Surrogate-model predictions

When tetragonal FeNi(100) with an orthorhombic Cu₂SnTe₃(010) overlayer is calculated with estimated r²SCAN+rVV10, the work per unit area to separate the interface into two free surfaces is 2.16 J/m2.
When antiperovskite Ti₃AlN(110) with a hexagonal Re(101̄0) overlayer is calculated with estimated r²SCAN+rVV10, the work per unit area to separate the interface into two free surfaces is 4.63 J/m2.
When orthorhombic YGe₃(001) with an AlB2-type YbSi₂(101̄1) overlayer is calculated with estimated r²SCAN+rVV10, the work per unit area to separate the interface into two free surfaces is 1.53 J/m2.
We ran estimated r²SCAN+rVV10 on cubic SnF₃(110) with a tetragonal MgH₂(110) overlayer and found that its work per unit area to separate the interface into two free surfaces is 0.74 J/m2.